About these data: all values are estimated by a machine-learned model of the named method and are neither calculated nor measured. Some random noise has been added.

Checked the surrogate HSE06 pair binding energy for 4H-SiC containing Ba on the Si sublattice and a single Sr atom replacing Si as nearest neighbours (remark: all defects neutral) and got about 0.2 eV.
The predicted interstitial trapping energy for a vacant site bordered by two As in substitutional positions in Si (Fd-3m) after capturing interstitial Li (remark: all defects neutral), using surrogate HSE06, is 1.73 eV.
For Os(0001)/fluorite-type CaF2(111) with Si at a coverage of 2/3 ML between film and substrate (remark: not checked against measurements), surrogate r2SCAN gives the relaxed work of adhesion as 0.34 J/m2.
Turning to Co on the Hf sublattice next to one Bi atom in place of a host O atom in HfO2 (Pca21), the surrogate HSE06 binding energy (neutral pair relative to its separate neutral parts, positive if bound) amounts to 4.37 eV.
With exchange and correlation described by surrogate HSE06, the capture energy (drop in energy on adding one neutral interstitial to the neutral cluster) for the defect in silicon made by adding the Ag interstitial to the vacancy-dopant cluster B3V is 4.1 eV.
As for the first-neighbour pair formed by H occupying one O site and a single N atom replacing O in BeO, the neutral-pair binding energy (positive when the pair is more stable than its separate neutral parts) with surrogate HSE06 comes out at about 1.2 eV.
For Pd on the Ga sublattice and a single Si atom replacing O in adjacent positions in the Ga2O3 (C2/m) lattice, we find the surrogate HSE06 pair binding energy (energy of the isolated neutral defects minus that of the neutral pair) to be about 3.1 eV.
We consider one Cl atom in an interstitial position placed at the PdH-on-Ge(110) interface (remark: an idealized interface), for which the surrogate r2SCAN solute segregation energy (energy with the dopant at its preferred interface site less that with it in the semiconductor) is about -3.1 eV.
What does surrogate r2SCAN give for the interfacial work of separation (both surfaces relaxed, impurity retained by the one that binds it more strongly) of NiAl(110) deposited over O at a coverage of 3/4 ML on YOF(0001) (rhombohedral oxyfluoride structure) (remark: not checked against measurements)? 0.2 J/m².
The incremental interstitial binding energy obtained with surrogate HSE06 for interstitial Mo held at the vacancy-dopant cluster NV in germanium (remark: all defects neutral) is about 4.64 eV.
Turning to an interstitial Ni atom located at the Ge(001)/amorphous PrYO3 boundary (remark: an idealized interface; a learned potential made the glass), the surrogate r2SCAN segregation energy (best interface site versus semiconductor bulk, negative values favour pile-up) amounts to -0.4 eV.
